Approximate values: calculated results with some random noise added.

For reference, the approximate DFT-HSE06 complex binding energy for neutral pair from neutral constituents (energy cost of separating the pair) for a hydrogen–vacancy defect pair (H_i–V_O) in InGaZnO4 (IGZO) (P2/m, an ordered alloy) is about 1.11 eV.
Next is a tungsten–lanthanum defect pair (W_Hf–La_Hf) in ordered Hf0.5Zr0.5O2 (Pc, an ordered alloy), where approximate DFT-HSE06 puts the (0/1-) defect level below the bottom of the conduction band at about 1.65 eV.
The approximate DFT-r2SCAN data give the E_seg (from bulk Si) for the Ge/Si(110) heterostructure with an interfacial Ge or Si atom replaced by Tl (1.59×10¹⁴ per cm²) as about -0.3 eV.
Our approximate DFT-HSE06 estimate of the metastable (2+/1+) defect level above the top of the valence band for nitrogen at the oxygen position (N_O) in monoclinic zirconia (P21/c) is about 1.8 eV.
The approximate DFT-HSE06 complex binding energy for (Al_Hf-N_O)^{••••} from Al_Hf^{×} + N_O^{••••} (energy cost of separating the pair) for a nitrogen–aluminum defect pair (N_O–Al_Hf) in monoclinic hafnium oxide (P21/c) (remark: Al_Hf–N_O(+4) has rearranged away from the named sites) is about 3.16 eV.
Checked the approximate HSE06+SOC VBM of Hg0.125Zn0.875S0.6875Te0.3125 relative to Zn0.9375Cd0.0625Se for the junction between Hg0.125Zn0.875S0.6875Te0.3125 and ZnxCd1−xSe (x = 0.9375) on a (110) GaAs substrate and got 0.30 eV.
The approximate DFT-r2SCAN prediction for the migration barrier for 3D percolation of copper interstitial migration in diamond-cubic germanium (1+ charge state) (remark: The lowest form's or the saddle's largest moves, in the smaller cell and then in HSE06, add up to over 0.8 Å, so HSE06's value is less sure) is about 0.08 eV.
In the case of monolayer In2Se3-oct stacked on monolayer MoO3 (remark: unreliable, as it has next to no gap; this method failed a lab check: barrier for holes), the VBM of MoO3 relative to In2Se3-oct from approximate r²SCAN+rVV10 with HSE06 band edges is about -3.01 eV.
When the junction between InxGa1−xAs (x = 0.5625) and InxGa1−xAs (x = 0.875) on a (001) InP substrate is treated with approximate HSE06+SOC, the VBM of In0.5625Ga0.4375As relative to In0.875Ga0.125As is about -0.18 eV.
Using approximate DFT-HSE06, we find that the (1+/0) defect level above the top of the valence band for a vacancy–germanium defect pair (V_La–Ge_La) in hexagonal lanthanum oxide (remark: the host may rearrange around Ge_La–v_La(+1); the host may rearrange around Ge_La–v_La(0); Ge_La–v_La can rearrange into a lower defect) is 1.11 eV.
Note on Y dissolved in Pd at 750 K: Gibbs free energy of grain boundary segregation with approximate DFT-r2SCAN is about -0.26 eV.
For the p-SBH for a NiSi contact to In2AsP(110) (remark: this method failed a lab check: a barrier's change between two contacts on one III–V crystal; this method failed a lab check: a barrier's change between two nitrides or other such compounds on Si or Ge), the approximate r²SCAN with HSE06 band edges value is 1.16 eV.
